## amorphous Ga13Sb7Ge45Si35
ML-r²SCAN+D3 results
remark: a learned potential made the glass
energy of formation per atom: -0.27 eV/atom

## NaRu(SO4)2 (P-1)
ML-r²SCAN results
G: 28.5 GPa

## crystalline HfTa/amorphous ZrO2 interface
ML-r²SCAN results
remark: a learned potential made the glass
W_sep (unrelaxed): 4.24 J m⁻²

## AgZn2GaO4 (I-42m), N on O's site
ML-HSE results
remark: further charges may be stable
charge-state transition level (0/-) referenced to the VBM: 1.56 eV

## LuIrO4 (C2/m)
ML-r²SCAN results
Tr(κ_L)/3 of the isotopically pure material at 300 K (BTE, r2SCAN functional): 15.0 W/(m K)

## In0.5625Al0.4375As/In0.125Al0.875As0.5Sb0.5 on GaAs(001)
ML-HSE06 with spin–orbit coupling results
remark: this method failed a lab check
valence band discontinuity ΔE_v (positive if higher in the first layer): -0.38 eV

## In0.875Ga0.125As/In0.8125Al0.1875As0.875Sb0.125 interface, coherently strained to (001)-oriented In0.875Ga0.125As0.8125P0.1875
ML-HSE06 with spin–orbit coupling results
remark: this method failed a lab check
valence band discontinuity ΔE_v (positive if higher in the first layer): -0.07 eV

## Ba2P7At (Pmn21)
ML-r²SCAN+rVV10 results
bulk modulus: 30.4 GPa

## YTa4VO12 (P4/mmm)
ML-HSE results
predicted energy gap: 0.07 eV

## β-In0.25Ga1.75O3/β-AlGaO3 interface, coherently strained to (010)-oriented β-Al1.25In0.5Ga0.25O3
an ML model of a dielectric-dependent hybrid with spin–orbit coupling results
remark: this method failed a lab check
valence band discontinuity ΔE_v (positive if higher in the first layer): -0.04 eV

## CuTaS3 (101) surface (Pnma), from the bulk band edges
ML-r²SCAN results
ionization energy: 5.40 eV

## Rh, isolated Cr solute atom
ML-r²SCAN results
impurity solution energy relative to its pure element: -0.57 eV